# Approximate values from a learned model for known or invented materials (not first-principles results)

MoSc$_{24}$Te$_{12}$S$_{23}$ (Pmm2, orthorhombic)
functional: ML-HSEsol
heat of formation: -1.85 eV/atom

YPoBr (Pmmn, orthorhombic)
functional: ML-r²SCAN+rVV10
hole effective mass: 0.39 m_e

intermetallic TaPt$_{2}$Cu (010) surface (Pmmn, orthorhombic)
functional: ML-r2SCAN
work function φ: 4.91 eV

interface between NbZn$_{3}$ and CdS(0001)
functional: ML-r2SCAN
interfacial energy: 0.52 J m⁻²

Zn$_{3}$Mo/amorphous ZrO$_{2}$ interface
functional: ML-r2SCAN
remark: a learned potential made the glass
rigid work of separation: 1.05 J m⁻²

InAlN (In fraction 0.1875)–InAlN (In fraction 0.25) heterointerface (substrate: AlN(10−10))
functional: ML-HSE06 + SOC
remark: this method failed a lab check
electron barrier from the first layer into the second layer: -0.24 eV

intermetallic PdInSn (100) surface (F-43m, cubic)
functional: ML-r2SCAN
work function φ: 4.35 eV

CSBr (Pmmn, orthorhombic), T = 300 K
functional: ML-r²SCAN+rVV10
phonon thermal conductivity of the isotopically pure crystal: 2.36 W/mK

interface between Ti$_{5}$Sn$_{3}$ and InAs(110)
functional: ML-r2SCAN
interfacial energy: -0.07 J m⁻²

amorphous Ge38Sb26Te33Se3
functional: ML-r²SCAN+rVV10
remark: a learned potential made the glass
energy of formation: 0.08 eV/atom

intermetallic CaScRh$_{4}$ (100) surface (F-43m, cubic)
functional: ML-r2SCAN
work function φ: 3.71 eV

amorphous Hf42Se40Te18
functional: ML-r2SCAN
remark: a learned potential made the glass
static relative permittivity: 19.4

Cd2FeO3Br (P-1)
functional: ML-r²SCAN+U
average electron effective mass: 0.39 m_e

BaNiNpSe$_{3}$ (barium nickel neptunium selenide) (Pmm2, orthorhombic)
functional: ML-r²SCAN+rVV10
estimated E$_{gap}$: 0.00 eV

Sn$_{3}$Zn/amorphous Al$_{2}$O$_{3}$ interface
functional: ML-r2SCAN
remark: a learned potential made the glass; this method failed a lab check
effective work function: 4.22 eV

BaWO$_{4}$(001)/Ir(001) interface
functional: ML-r²SCAN+rVV10
remark: this method failed a lab check
interfacial work of separation: 1.00 J m⁻²

Zn$_{3}$Se$_{2}$S (Cc, monoclinic), antisite selenium on the zinc sublattice, defect formation energy minimized over growth conditions
functional: ML-r²SCAN with HSE06 band edges
remark: further charges may be stable
formation energy (E$_{F}$ = E$_{g}$/2): 2.09 eV

HfPd$_{5}$As (hafnium palladium arsenide) (P4/mmm, tetragonal), (100) surface
functional: ML-r2SCAN
work function φ: 4.55 eV

tetragonal MoSi$_{2}$(001)/rhombohedral LaCuO$_{2}$(11-20) interface
functional: ML-r²SCAN+rVV10
remark: this method failed a lab check
interfacial work of separation: 1.55 J m⁻²

CaTiSnHgO$_{6}$ (P-1, triclinic)
functional: ML-r²SCAN+U
bulk modulus B: 156 GPa

Ca3Nb5V10Zn14Pd7 (Imm2)
functional: ML-r2SCAN
estimated E$_{gap}$: 0.00 eV

interface between Lu$_{5}$Si$_{3}$ and c-BN(110)
functional: ML-r²SCAN with HSE06 band edges
remark: this method failed a lab check
Schottky barrier to the conduction band: 2.78 eV

YPdBi (F-43m), N on Bi's site, in the growth that favours it most
functional: ML-r²SCAN with HSE06 band edges
remark: further charges may be stable
formation energy (E$_{F}$ = E$_{g}$/2): 4.31 eV

SrBiO$_{3}$ (strontium bismuth oxide) (R-3, rhombohedral), neutral bismuth-site vacancy, Bi-rich
functional: ML-r2SCAN
energy of formation: 4.01 eV

NbV$_{3}$Sb$_{4}$O$_{20}$ (P2, monoclinic)
functional: ML-r²SCAN+rVV10
estimated E$_{gap}$: 1.98 eV

MgAuF$_{5}$ (magnesium gold fluoride) (P-1, triclinic), (01-1) surface, from the bulk band edges
functional: ML-HSE06
VBM depth below vacuum: 10.59 eV

BaSi6ON8 (Imm2), C on N's site
functional: ML-HSE06
remark: further charges may be stable
(-1/0) acceptor level above the valence band: 1.70 eV

interface between La$_{2}$Sb and CdZnTe$_{2}$(001)
functional: ML-r2SCAN
interfacial energy: -1.47 J m⁻²

La$_{5}$Ge$_{3}$N (Pnma, orthorhombic)
functional: ML-r²SCAN+rVV10
bare plasma frequency ω$_{pl}$: 0.37 eV

Ru (ruthenium metal) (P6$_{3}$/mmc, hexagonal), dilute Nb solute
functional: ML-r2SCAN
heat of solution ΔH$_{sol}$ from the pure element: -0.55 eV

TiC(100)/1L-ZrSe$_{2}$
functional: ML-r²SCAN+rVV10 with HSE06 band edges
remark: this method failed a lab check
Schottky barrier to the conduction band: 0.25 eV

I4/mmm In(101) on F-43m YNiBi(110)
functional: ML-r²SCAN+rVV10 with HSE06 band edges
remark: this method failed a lab check
Schottky barrier to the conduction band: 0.14 eV